# A fitted model's guesses (not simulated directly)

the AgAl2Se4(112) surface [I-4, no. 82] was studied in ML-r2SCAN+rVV10, where its E_vac − E_F equals 5.82 eV. the WTc2Ru5(001) surface [Amm2, no. 38] was studied in ML-r²SCAN, where its E_vac − E_F equals 4.68 eV. The (20-1) surface of LaMg3In2 [C2/m] was studied in ML-r²SCAN, where its E_vac − E_F equals 3.24 eV. Within ML-r²SCAN, the (001) surface of Mg14AlSi [P2/m] is found to have an E_vac − E_F of 3.77 eV. The (11-20) surface of TlGa7 [R-3m] was studied in ML-r²SCAN, where its E_vac − E_F equals 4.12 eV. Within ML-r²SCAN, the (100) surface of Nd3Ag7Ge4 [C2/m] is found to have an E_vac − E_F of 3.36 eV. the MnPtSb(311) surface [F-43m, no. 216] was studied in ML-r²SCAN, where its E_vac − E_F equals 4.50 eV. Within ML-r²SCAN, the ScHf2In3(312) surface [P4/mmm, no. 123] is found to have an E_vac − E_F of 3.96 eV. Within ML-r2SCAN+rVV10, the CdHfSb2(100) surface [P21/c, no. 14] is found to have an E_vac − E_F of 4.61 eV. the Ti8Pt5Be11(101) surface [Pmm2, no. 25] was studied in ML-r²SCAN, where its E_vac − E_F equals 4.13 eV. Within ML-r2SCAN+rVV10, the Bi2TlS4(0001) surface [R-3m, no. 166] is found to have an E_vac − E_F of 5.91 eV. Within ML-r²SCAN, the PmSc(010) surface [Cmcm, no. 63] is found to have an E_vac − E_F of 2.93 eV.